monoclinic Sn6Sb4OTe (space group Cm)
functional: ML-DFT-r2SCAN
plasma energy: 3.01 eV

tetragonal InRuPd14 (space group P4/mmm)
functional: ML-DFT-r2SCAN
plasma energy: 4.16 eV

monoclinic Hf2Zr3Sc6Al4Zn2 (space group P21)
functional: ML-DFT-r2SCAN
plasma energy: 1.81 eV

rhombohedral SrTaNbIr3 (space group R-3m)
functional: ML-DFT-r2SCAN
plasma energy: 3.68 eV